LaBiSe3 (space group R3m), (11-20) surface by an ML model of the study of adsorption in HSE06 (starting from r2SCAN+rVV10's structures) -> adsorption energy of CO by HSE06 -0.42 eV
ZrNiBeB (space group Cmcm), (011) surface by ML-RPBE -> adsorption energy of N by RPBE -1.75 eV
Pt3Hg2Se (space group I4/mmm), (100) surface by ML-r²SCAN -> adsorption energy of F by r2SCAN 0.45 eV
GaTi$_{2}$O$_{5}$(10-1) surface (space group C2/c) by ML-r²SCAN -> adsorption energy of F by r2SCAN -1.51 eV
Ce$_{2}$IrIn$_{8}$(112) surface (space group P4/mmm) by ML-RPBE -> adsorption energy of N by RPBE -0.19 eV
Fe$_{2}$Pd(11-21) surface (space group P-62m) by an ML model of the study of adsorption in HSE06+D4 (starting from r2SCAN+U's structures) -> adsorption energy of CO by HSE06+D4 -1.70 eV
NbV$_{5}$AsS$_{6}$(10-10) surface (space group P3) by ML-RPBE -> adsorption energy of H by RPBE -0.45 eV
Sc2BeSi3Rh3W2 (space group Cmm2), (001) surface by ML-RPBE -> adsorption energy of CO by RPBE -1.97 eV
Ti$_{2}$P$_{2}$Ru(110) surface (space group I4/mmm) by ML-RPBE -> adsorption energy of H by RPBE -0.26 eV
Ni6AlSi (space group P4/mmm), (112) surface by ML-RPBE -> adsorption energy of NH by RPBE 0.02 eV
La$_{6}$Ru$_{2}$Sn(201) surface (space group C2/m) by ML-RPBE -> adsorption energy of H by RPBE -0.68 eV
Pb3P4O13 (space group P1), (01-1) surface by an ML model of the study of adsorption in HSE06+D4 (starting from r2SCAN's structures) -> adsorption energy of N by HSE06+D4 2.67 eV
Li2NiMgSb2 (space group Pna21), (001) surface by ML-r²SCAN -> adsorption energy of OOH by r2SCAN 2.56 eV
La2Rh2In (space group P4/mbm), (201) surface by an ML model of the study of adsorption in HSE06 (starting from r2SCAN's structures) -> adsorption energy of Cl by HSE06 -2.30 eV
Li$_{4}$Nb$_{4}$O$_{13}$(110) surface (space group F-43m) by ML-RPBE -> adsorption energy of O by RPBE 2.23 eV
TaCoZn2 (space group F-43m), (110) surface by ML-RPBE -> adsorption energy of C by RPBE 1.42 eV
TeSc$_{3}$O$_{6}$(10-1) surface (space group P2$_{1}$) by ML-RPBE -> adsorption energy of H by RPBE -0.25 eV
HfSnO$_{4}$(001) surface (space group C2/m) by ML-RPBE -> adsorption energy of H by RPBE 0.24 eV
Mo6Ag7 (space group R-3m), (0001) surface by ML-RPBE -> adsorption energy of S by RPBE -0.37 eV
lithium zinc thiophosphate(102) surface (space group I-4) by an ML model of the study of adsorption in HSE06+D4 (starting from r2SCAN's structures) -> adsorption energy of O by HSE06+D4 1.74 eV
MgZn$_{3}$In$_{9}$Cu$_{3}$Si$_{8}$(11-23) surface (space group R-3m) by an ML model of the study of adsorption in HSE06+D4 (starting from r2SCAN's structures) -> adsorption energy of NH3 by HSE06+D4 -0.99 eV
CuLiS$_{4}$(010) surface (space group P2$_{1}$/c) by ML-r²SCAN -> adsorption energy of S by r2SCAN 0.65 eV
Ga$_{2}$SbAs(102) surface (space group I-42d) by ML-RPBE -> adsorption energy of H2O by RPBE -0.40 eV
UCu$_{2}$Pt$_{2}$(112) surface (space group I4/mmm) by ML-r²SCAN -> adsorption energy of OH by r2SCAN -1.51 eV